Machine-learning estimates, not calculations

Al2O3 (R-3c), Br_O bound to a nearest-neighbour O vacancy [+1], corundum / estimated r2SCAN / diffusion barrier: 4.6 eV
cubic Y2O3 (Ia-3), substitutional Nb on the Y site adjacent to one N atom in an interstitial position / estimated HSE06 / complex binding energy, Nb_Y(+2) + N_i(-1) → Nb_Y–N_i(+1): 1.53 eV